crystal; space group; theory; reflectivity at 650 nm [%]
MgAg2Zn3; Cmmm; ML-DFT-r2SCAN; 77
YNi₄Al; Cmmm; ML-DFT-r2SCAN; 64